Machine-learning estimates, not calculations

crystal; symmetry; case; functional; binding energy (positive if they attract) (B_Si(0) + O_i(0) → B_Si–O_i(0)) [eV]
alpha-quartz SiO2; P3221; B on Si's site next to interstitial O; ML-estimated HSE06; 1.99